Compound; Symmetry; System; Method; Result
LiInHfS4; P2/m; (001) surface; ML-RPBE; CO adsorption energy (RPBE) -0.23 eV
Au2RuO5; Cmmm; (100) surface; ML-DFT-r2SCAN; CH3 adsorption energy using the regularized-restored SCAN (r²SCAN) functional -0.02 eV
CaNi2In5; Immm; (001) surface; ML-RPBE; RPBE adsorption energy of H -0.15 eV
Ba2Y3Cu2Si4Pt3; P6_3/mmc; (21-30) surface; ML-RPBE; RPBE adsorption energy of O -1.92 eV
Al3Ag4Rh2Au3; P31m; (10-11) surface; ML-DFT-r2SCAN; E_ads(F) from r2SCAN -1.23 eV
LaV4Sb13S2O; C2/m; (11-2) surface; ML-RPBE; CO adsorption energy (RPBE) -0.74 eV
CeZr7Ti21C29; P1; (001) surface; ML-DFT-r2SCAN; E_ads(H) from r2SCAN -0.94 eV
TaZnGe; Cmcm; (010) surface; ML-DFT-r2SCAN; E_ads(H) from r2SCAN -0.08 eV
Ca2Pd3Sn; Cm; (31-1) surface; ML-RPBE; RPBE adsorption energy of Cl -1.97 eV
Au3RhZn3; C2/m; (20-1) surface; an ML model of the study of adsorption in HSE06 (starting from r2SCAN's structures); DFT-HSE06 adsorption energy of atomic hydrogen -0.24 eV
Cs2Ni3S4; Fmmm; (110) surface; an ML model of the study of adsorption in HSE06+D4 (starting from r2SCAN's structures); energy change on sulfur adsorption using the HSE06 hybrid functional with Grimme's D4 dispersion -0.36 eV
Al5Se6Bi2; P2_1; (001) surface; ML-RPBE; RPBE adsorption energy of H 0.04 eV
UTa6S8; R-3; (11-20) surface; ML-RPBE; RPBE adsorption energy of N -1.05 eV
Sr5IrO8; P2/m; (101) surface; ML-RPBE; RPBE adsorption energy of S -0.24 eV
ZrAs; C2/m; (10-1) surface; ML-RPBE; RPBE adsorption energy of N 0.01 eV
AgRu2PTe4; I-42m; (102) surface; ML-DFT-r2SCAN; E_ads(N) from r2SCAN 0.82 eV
Mg2In2CuIr2Pd; Fm-3m; (110) surface; an ML model of the study of adsorption in HSE06 (starting from r2SCAN's structures); DFT-HSE06 adsorption energy of atomic hydrogen -0.75 eV
LuZn; Pm-3m; (110) surface; ML-RPBE; RPBE adsorption energy of N -1.49 eV
rock-salt platinum monocarbide; -; (110) surface; ML-RPBE; OH adsorption energy (RPBE) -0.04 eV
NdCuGe; P-43n; (210) surface; an ML model of the study of adsorption in HSE06 (starting from r2SCAN's structures); ΔE_ads(NH3) at the HSE06 level -1.02 eV
V5Mn4Co; P4/mmm; (111) surface; ML-RPBE; RPBE adsorption energy of O -2.12 eV
Ni4IrGa5; P4/mmm; (110) surface; an ML model of the study of adsorption in HSE06 (starting from r2SCAN+rVV10's structures); DFT-HSE06 adsorption energy of atomic sulfur -1.30 eV
Ba3In2As4; C2/c; (101) surface; ML-RPBE; RPBE adsorption energy of H 0.41 eV
SrNiRhAs2; I-4m2; (100) surface; ML-DFT-r2SCAN; E_ads(O) from r2SCAN -0.42 eV